Estimates for ideal, clean interfaces

Crystal	Functional	Remark	Separation work [J/m^2]
Cu(100) [Fm-3m] grown on Sr2GeSe4(010) [Ama2]	estimated r²SCAN+rVV10	this method failed a lab check: work of separation	0.9
P4/mcc TaTe4(100) on R-3m KYS2(0001)	estimated r²SCAN+rVV10	this method failed a lab check: work of separation	0.3